Estimated by a model fitted to DFT

Task: estimate the ML-r2SCAN+rVV10 result for Pm-3n V3Ge(111) on Cmcm Pd3Te2(021).
Answer: work of separation 3.57 J/m²

Q: What does ML-r2SCAN+rVV10 give for Pm-3m LaMg(110) on F-43m ScPtSb(110) (remark: this method failed a lab check: work of separation)?
A: The work of separation is 2.06 J/m².

Task: estimate the ML-r2SCAN+rVV10 result for α-Al(111)/L12 ScRh3(111).
Answer: work of separation 4.6 J/m²

Q: What does ML-r2SCAN+rVV10 give for Fm-3m NbN(100) on Imma BaAg2(121)?
A: The work of separation is 1.18 J/m².

Q: What does ML-r2SCAN+rVV10 give for tetragonal dicobalt boride (110)/orthorhombic Cu3Sn(001)?
A: The work of separation is 3.4 J/m².

Task: estimate the ML-r2SCAN+rVV10 result for Fm-3m CoSi2(110) on F-43m AlSb(110) (remark: this method failed a lab check: work of separation).
Answer: work of separation 1.58 J/m²

Task: estimate the ML-r2SCAN+rVV10 result for tetragonal dimolybdenum nitride (001)/cubic lead sulfide (111) (remark: this method failed a lab check: work of separation).
Answer: work of separation 0.91 J/m²

Task: estimate the ML-r2SCAN+rVV10 result for cubic LaNi2(100)/hexagonal manganese arsenide (10-10).
Answer: work of separation 2.39 J/m²

Q: What does ML-r2SCAN+rVV10 give for NiAs-type rhodium monotelluride (10-10)/cubic nickel monoaluminide (110)?
A: The work of separation is 1.95 J/m².

Q: What does ML-r2SCAN+rVV10 give for cubic LuPd(100)/orthorhombic inverse perovskite Sr3SiO(010) (remark: this method failed a lab check: work of separation)?
A: The work of separation is 1.45 J/m².

Q: What does ML-r2SCAN+rVV10 give for tetragonal thorium oxyselenide (001)/tetragonal strontium peroxide (001)?
A: The work of separation is 0.36 J/m².

Q: What does ML-r2SCAN+rVV10 give for monoclinic tantalum triselenide (001)/trigonal CaZn2P2(0001) (remark: this method failed a lab check: work of separation)?
A: The work of separation is 0.52 J/m².

Q: What does ML-r2SCAN+rVV10 give for Fm-3m SrO(100) on Fd-3m MgSc2S4(100)?
A: The work of separation is 0.81 J/m².

Task: estimate the ML-r2SCAN+rVV10 result for Pm-3m YbIn(100) on C2/c Cu6Sn5(001).
Answer: work of separation 2.25 J/m²

Q: What does ML-r2SCAN+rVV10 give for cubic lutetium monosulfide (100)/body-centered cubic vanadium(100)?
A: The work of separation is 2.13 J/m².

Task: estimate the ML-r2SCAN+rVV10 result for R-3c LaCuO3(11-20) on P63/mmc Cd(0001).
Answer: work of separation 1.44 J/m²

Q: What does ML-r2SCAN+rVV10 give for bct indium(101)/cubic LaZn(111)?
A: The work of separation is 2.08 J/m².

Q: What does ML-r2SCAN+rVV10 give for rhombohedral bismuth(0001)/hexagonal neodymium oxide (0001) (remark: this method failed a lab check: work of separation)?
A: The work of separation is 0.32 J/m².

Task: estimate the ML-r2SCAN+rVV10 result for orthorhombic yttrium monosilicide (111)/orthorhombic Hf3AlN(001).
Answer: work of separation 2.47 J/m²

Task: estimate the ML-r2SCAN+rVV10 result for Hf-ended hafnium diboride (0001) with a nickel(111) overlayer (remark: this method has passed no lab check, and failed one on pairs that react).
Answer: work of separation 5.38 J/m²

Q: What does ML-r2SCAN+rVV10 give for cubic scandium monosulfide (100)/cubic HfPdSn(110) (remark: this method failed a lab check: work of separation)?
A: The work of separation is 1.56 J/m².

Q: What does ML-r2SCAN+rVV10 give for fcc copper(111)/orthorhombic magnesium tetraboride (100) (remark: this method failed a lab check: work of separation)?
A: The work of separation is 1.97 J/m².

Q: What does ML-r2SCAN+rVV10 give for α-silicon nitride-structured silicon nitride (10−10) with a cadmium(0001) overlayer (remark: this method failed its lab check)?
A: The work of separation is 1.13 J/m².

Q: What does ML-r2SCAN+rVV10 give for cubic YPt3(110)/cubic SrHg(110)?
A: The work of separation is 3.5 J/m².